formula	space group	method	remark	result
β-Ga2O3/β-(Al0.625Ga0.375)2O3 heterojunction, pseudomorphic on β-Ga2O3(−201)	-	an ML model of a dielectric-dependent hybrid with spin–orbit coupling	this method failed a lab check	ΔEc (second layer relative to the first layer) 1.03 eV
Ag2Ga2SiSe6	Cc	ML-r²SCAN+rVV10	-	static relative permittivity 10.2